About these data: all values are estimated by a machine-learned model of the named method and are neither calculated nor measured. Some random noise has been added.

With exchange and correlation described by ML-r2SCAN, the segregation energy (dopant energy at the best interface site minus that inside the semiconductor) for an extra Ta atom between lattice sites at the buried interface of Lu3Si5-covered Ge(001) (remark: an idealized interface) is -3.6 eV.
What does ML-r2SCAN give for the relaxed separation work (lower of the values for leaving the impurity on the film or on the substrate) of the NiAl(110)/aluminium diboride-type YB2(10-11) stack with H impurities at 1.3e15 cm⁻² between the layers (remark: not checked against measurements)? 0.6 J/m².
Note on the B_Si substitutional defect at the HfN/Si(001) interface (remark: an idealized interface): segregation energy (dopant energy at the best interface site minus that inside the semiconductor) with ML-r2SCAN is -0.8 eV.
ML-HSE06 puts the total vacancy-dopant binding energy for a vacancy decorated with three Se and one Bi on adjacent substitutional sites in germanium (remark: all defects neutral) at 7.7 eV.
For a system consisting of the Na interstitial at the interface that Si(110) forms with Sb (arsenic type) (remark: an idealized interface), the ML-r2SCAN segregation energy (best interface site versus semiconductor bulk, negative values favour pile-up) is -2.71 eV.
Based on ML-r2SCAN+rVV10, the work of separation for a film of W(110) on TiC(110) (rock salt structure) with 7.6 atoms/nm² of Si at the interface (remark: this method has passed no lab check, and failed one on pairs that react) is estimated at 3.27 J/m2.
At the ML-r2SCAN level, the segregation energy per atom (most stable interface position minus a position inside the semiconductor) for an extra O atom between lattice sites at the plane of contact between Ru2Si and SiGe(110) (remark: an idealized interface) is -0.75 eV.
At the ML-HSE06 level, the neutral-pair binding energy (positive when the pair is more stable than its separate neutral parts) for Hf at a site normally held by Si and Fe on the Si sublattice side by side in SiGe, ordered as zinc blende (the real alloy is random) is about 0.4 eV.
